Surrogate-model predictions (not first-principles results):

Ag1 Ga1 Mg2 O4 (I-42m), hydrogen interstitial / an ML model of the study of a defect (r²SCAN+rVV10, against HSE06's band edges, with one trapped carrier's self-interaction removed) (remark: further charges may be stable) / defect formation energy for a midgap Fermi level, minimized over the allowed atomic chemical potentials: 0.95 eV
Al1 As3 Sr3 (Cmce), thallium at the aluminum position, under the most favorable growth conditions for the defect / ML-r²SCAN+rVV10 with HSE06 band edges (remark: further charges may be stable) / defect formation energy at mid-gap: 0.45 eV
SrSn3S4 (Pm), interstitial Cl, in the growth that favours it most / ML-r²SCAN+rVV10 with HSE06 band edges (remark: further charges may be stable) / defect formation energy at mid-gap: 1.91 eV
MgCd4Te5 (I-4m2), Ag on Cd's site, in the growth that favours it most / ML-r²SCAN+rVV10 with HSE06 band edges (remark: further charges may be stable) / defect formation energy at mid-gap: 0.29 eV